Values estimated by a neural network (not calculations):

ML-r2SCAN+rVV10 predicts that AuAlTe2 [Pccm] has an average electron effective mass of 0.31 mₑ. ML-HSE06 predicts that amorphous Ge0.17Se0.7S0.13 (remark: a learned potential made the glass) has an estimated energy gap excluding band tails of 2.45 eV. ML-HSE06 + SOC predicts that a ZnCdSe (31.25% Zn)/CdSe heterostructure, (110) orientation, at the in-plane lattice constant of CdSe (remark: this method failed a lab check) has a conduction-band edge of CdSe above that of Zn0.3125Cd0.6875Se of -0.04 eV. ML-HSE06 gives the (001) SrCrF4 surface [I4/mcm] (from the bulk band edges) an ionization potential (IP) of 6.46 eV. ML-r²SCAN predicts that the interface between MnW and amorphous ZrO2 (remark: a learned potential made the glass) has an unrelaxed W_sep of 3.20 J m-2. ML-r2SCAN with hybrid band edges gives the amorphous Ho0.6Zr0.4O1.7/GaN heterojunction (remark: a learned potential made the glass; this method failed a lab check; 4f levels left out) a conduction-edge offset (Ho0.6Zr0.4O1.7 relative to GaN) of 1.49 eV. ML-r²SCAN predicts that the (010) surface of YIn2Bi3Sb2Te8Se4 [Pc] has an ionization potential (IP) of 5.27 eV. ML-r2SCAN+rVV10 predicts that amorphous W0.86Al0.14O2.79 (remark: a learned potential made the glass) has an energy of formation ΔE_f of -2.31 eV/atom. ML-r²SCAN gives Sr-doped Pd at 750 K a free energy of grain boundary segregation of -1.02 eV. ML-r2SCAN and r2SCAN+rVV10 predicts that Sb2Se2O [Pnma] has an ε_∞ of 12.6. ML-HSE06 predicts that N_Th in ZnThN2 [Pna2_1] (remark: further charges may be stable) has a (0/+1) level relative to the valence band maximum of 1.12 eV. ML-HSE06 predicts that amorphous Si0.17As0.25Te0.5S0.08 (remark: a learned potential made the glass) has an estimated energy gap excluding band tails of 1.67 eV. ML-r2SCAN with HSE06 band edges predicts that Hf on Ba's site in Ba(AsF6)F [P-1] (in the growth that favours it most) (remark: further charges may be stable) has a defect formation enthalpy with the Fermi energy at midgap of 1.90 eV. ML-r2SCAN+rVV10 predicts that CaO2(001) [I4/mmm] grown on NbO(100) [Pm-3m] (remark: this method failed a lab check) has a separation work of 5.81 J m-2. ML-r²SCAN predicts that V4Co2Ir3 [C2/m] has a bulk modulus of 247 GPa. ML-r²SCAN gives Sr3Ir on amorphous SiO2 (remark: a learned potential made the glass; this method failed a lab check) an effective work function of 2.86 eV. ML-r2SCAN+rVV10 gives Cs3CeBi2O6 [P-3m1] an effective mass of a hole (m*_h) of 26.9 mₑ. ML-r2SCAN+rVV10 gives C(0001) [P6_3/mmc] grown on BP(110) [F-43m] (remark: this method failed a lab check) a separation work of 0.29 J m-2. ML-r²SCAN predicts that BaLi2AlSiS5 [P-1] has an ion-clamped dielectric constant (r²SCAN) of 4.34. ML-r²SCAN predicts that Ca deposited on c-BN(110) has an interfacial energy γ of 2.40 J m-2. ML-r²SCAN gives the (301) Fe2Rh surface [Pnma] an E_vac − E_F of 4.68 eV. an ML model of a dielectric-dependent hybrid + SOC gives a LaSc0.25Y0.75O3/BiSc0.25In0.75O3 heterostructure, (001) orientation, at the in-plane lattice constant of PbHfO3 (remark: this method failed a lab check) a valence-band edge of LaSc0.25Y0.75O3 above that of BiSc0.25In0.75O3 of -0.84 eV. an ML model of the study of adsorption in HSE06+D4 (starting from r2SCAN's structures) gives the (0001) rhombohedral Gd6UO12 surface a H2O adsorption energy (HSE06+D4) of -0.82 eV. ML-r2SCAN with HSE06's shift gives amorphous Ge48Ni23P15Ca14 oxide (remark: a learned potential made the glass; this method failed a lab check) an estimated Tauc bandgap E_g of 4.75 eV. ML-r2SCAN+rVV10 predicts that WOF4 [P2_1/c] has a formation energy from the elements of -2.79 eV/atom. ML-r2SCAN+rVV10 with HSE06 band edges gives As2O5(110) [P2_12_12_1] on Ba2ZnN2(001) [I4/mmm] a valence-band edge of As2O5 above that of Ba2ZnN2 of -3.11 eV. an ML model of a dielectric-dependent hybrid + SOC predicts that a β-Al0.5In0.25Ga1.25O3/β-(Al0.375Ga0.625)2O3 heterostructure, (010) orientation, at the in-plane lattice constant of β-Al1.5Ga0.5O3 (remark: this method failed a lab check) has a valence-band edge of β-Al0.5In0.25Ga1.25O3 above that of β-Al0.75Ga1.25O3 of 0.16 eV. ML-HSE06 predicts that Ag3AsS4 [Pmn2_1] has an estimated bandgap energy of 1.56 eV. ML-r2SCAN+rVV10 gives the (01-12) K3SbTe4 surface [R3c] a γ_surf of 0.26 J m-2. ML-r2SCAN+U+rVV10 predicts that the (001) surface of BeC2O4·2H2O [C2/c] (from the bulk band edges) has an ionization potential (IP) of 7.38 eV. ML-r2SCAN+rVV10 predicts that the (100) La4AsPSe2 surface [P2/m] has an E_vac − E_F of 2.71 eV. ML-r²SCAN predicts that the (10-10) Hf2ZrFe7B3 surface [P6] has an E_vac − E_F of 4.03 eV.